Machine-learning estimates, not calculations

Q: What does surrogate r2SCAN give for Nb_C + V_C complex [+1] in SiC (4H)?
A: The migration barrier is 4.6 eV.

Task: estimate the ML-estimated HSE06 result for substitutional N on the O sublattice beside As substituting for Hf in polar orthorhombic HfO2 (remark: shallow levels aren't counted).
Answer: 0/-2 thermodynamic level below the CBM 2.23 eV